Machine-learning estimates:

O₄₀Si₈Sr₂₃Te (space group P2, no. 3), neutral silicon vacancy, Si-rich by ML-r2SCAN -> E_form 6.68 eV
O₁₂Ru₆Sr (space group P4/n, no. 85), neutral ruthenium vacancy, Ru-rich by ML-r2SCAN -> E_form 1.94 eV
NiPY (space group P-6m2, no. 187), neutral phosphorus vacancy, P-rich by ML-r2SCAN -> E_form 4.54 eV
NP₃Sn₂Sr₂ (space group P-6m2, no. 187), neutral strontium vacancy, Sr-rich by ML-r2SCAN -> E_form 4.74 eV
Ca₇Ir₃Si₁₂Y (space group P2, no. 3), neutral calcium vacancy, Ca-rich by ML-r2SCAN -> E_form 3.15 eV
AgLaO₈Se₂ (space group P-3m1, no. 164), neutral oxygen vacancy, O-rich by ML-r2SCAN -> E_form 1.04 eV
Ag₂Ga₃V (space group Cmmm, no. 65), neutral gallium vacancy, Ga-rich by ML-r2SCAN -> E_form 0.95 eV
AlO₄Rb₂Tl (space group I-4, no. 82), neutral oxygen vacancy, O-rich by ML-r2SCAN -> E_form 2.69 eV
InNd₂Te (space group R-3m, no. 166), neutral indium vacancy, In-rich by ML-r2SCAN+rVV10 -> E_form 1.85 eV
Al₄LaRh (space group Cmcm, no. 63), neutral lanthanum vacancy, La-rich by ML-r2SCAN -> E_form 3.66 eV
C₁₃H₂₂N₂O₂ (space group P-1, no. 2), neutral hydrogen vacancy, H-rich by ML-r2SCAN -> E_form 1.65 eV
C₂ReTa₂ (space group I4/mmm, no. 139), neutral rhenium vacancy, Re-rich by ML-r2SCAN -> E_form 1.28 eV